- Ho2Cu4As5 in #139: ML-r²SCAN+rVV10 wavelength (dip in reflectance) 465 nm
- Na2BiWO4(PO4) in #73: ML-r²SCAN shifted to the HSE06 gap efficiency of an ideal solar cell 0.5 μm thick by direct absorption 0.0 %
- Cs4KF5 in I4/m: ML-r²SCAN hole Frohlich coupling 15.1
- Cs2RbAlGa2Te6 in Pm: ML-r²SCAN+rVV10 shifted to the HSE06 gap estimated onset above band gap 0.317 eV